Estimated by a model fitted to DFT

formula, system, functional, remark, result
α-Al2O3, Ca on Al's site next to Sc on Al's site, surrogate HSE06, -, binding energy associated with Ca_Al(+2) + Sc_Al(0) → Ca_Al–Sc_Al(+2) 0.24 eV
wurtzite GaN, nearest-neighbor pair of a Ti atom occupying a Ga site and a Li_Ga substitution, ML-HSE06, shallow levels aren't counted, transition level above valence band (+1/0) 0.15 eV